# Surrogate-model predictions for real and hypothetical materials (not calculations)

We ran ML-r2SCAN on Mg2MoO5 (I4_1/a, #88) and found that its largest site-resolved magnetic moment is 0.56 μB. We ran ML-r2SCAN+U on Nd2CeNiO6 (P4/mmm, #123) (remark: 4f moments left out) and found that its largest site-resolved magnetic moment is 1.59 μB. We ran ML-r2SCAN+U on Bi2CuO4 (I4/mmm, #139) and found that its largest site-resolved magnetic moment is 0.58 μB. When TaVCr2Se6 (Pmm2) is calculated with ML-r2SCAN+rVV10, the largest site-resolved magnetic moment is 2.87 μB. We ran ML-r2SCAN on YRu11Si (Imm2) and found that its largest site-resolved magnetic moment is 0.45 μB. We ran ML-r2SCAN+U+rVV10 on Cu4GeS6 (C222) and found that its largest site-resolved magnetic moment is 0.274 μB. When La3Hf14GaTe4Ru2 (P-3m1, #164) is calculated with ML-r2SCAN, the largest site-resolved magnetic moment is 0.155 μB. We ran ML-r2SCAN+rVV10 on CoSnTe4 (Cmcm) and found that its largest site-resolved magnetic moment is 0.46 μB. When Mn2Al9 (Amm2) is calculated with ML-r2SCAN, the largest site-resolved magnetic moment is 2.31 μB. We ran ML-r2SCAN on FeIrO3 (P6_3/mmc, #194) and found that its largest site-resolved magnetic moment is 3.54 μB. When Ru11MoO24 (Pmmm) is calculated with ML-r2SCAN, the largest site-resolved magnetic moment is 0.85 μB. When SnIr2O7 (Pmna) is calculated with ML-r2SCAN+rVV10, the largest site-resolved magnetic moment is 0.328 μB.